In0.375Al0.625As0.8125P0.1875/In0.25Al0.1875Ga0.5625As on GaAs(001) by ML-HSE06 with spin–orbit coupling (remark: this method failed a lab check) => valence band lineup (In0.375Al0.625As0.8125P0.1875 measured from In0.25Al0.1875Ga0.5625As) -0.3 eV
germanium/Al0.625Ga0.375As0.3125Sb0.6875 heterostructure on a (001) HgSe substrate by ML-HSE06 with spin–orbit coupling (remark: this method failed a lab check) => valence band lineup (Ge measured from Al0.625Ga0.375As0.3125Sb0.6875) 0.6 eV
Si1−xGex (x = 0.96875)/Si1−xGex (x = 0.75) heterostructure on a (001) Ge substrate by ML-HSE06 with spin–orbit coupling (remark: this method failed a lab check) => valence band lineup (Si0.03125Ge0.96875 measured from Si0.25Ge0.75) 0.1 eV
In0.6875Al0.3125As0.9375Sb0.0625/aluminum antimonide heterostructure on a (001) GaSb substrate by ML-HSE06 with spin–orbit coupling (remark: this method failed a lab check) => valence band lineup (In0.6875Al0.3125As0.9375Sb0.0625 measured from AlSb) -0.2 eV